# Values estimated by a neural network for materials that may not exist (not simulated directly)

We ran ML-r²SCAN on a dilute Ti solute in face-centered cubic Pd and found that its impurity solution energy relative to its pure element is -3.23 eV.

We ran ML-r²SCAN+rVV10 on bilayer Pt2BiTe2 (remark: this method failed a lab check) and found that its interfacial work of separation is 0.576 J/m².

We ran ML-r²SCAN+U+rVV10 on V2Cr9Au2S3Cl33 in P1 and found that its hole effective mass is 14.1 mₑ.

When a-Ta0.59As0.21Sb0.2 is calculated with ML-r²SCAN+rVV10 (remark: a learned potential made the glass), the elastic modulus (E) is 110 GPa.

We ran ML-r²SCAN on a-Si0.92Sr0.08O1.92 (remark: a learned potential made the glass) and found that its predicted band gap (tail states included) is 4.56 eV.

We ran ML-r²SCAN on zirconium in gold at 900 K and found that its free energy change per solute atom on segregation from the bulk to grain boundaries is -0.18 eV.

When the sulfur vacancy (V_S) in BaCu2S2 in I4/mmm (growth conditions most conducive to defect formation) is calculated with ML-r²SCAN with HSE06 band edges (remark: further charges may be stable), the formation energy for E_F in the middle of the band gap is 2.21 eV.

When Si0.46875Ge0.53125/Si0.6875Ge0.28125Sn0.03125 on Si0.75Ge0.25(001) is calculated with ML-HSE06 with spin–orbit coupling (remark: this method failed a lab check), the ΔE_v (Si0.46875Ge0.53125 relative to Si0.6875Ge0.28125Sn0.03125) is 0.15 eV.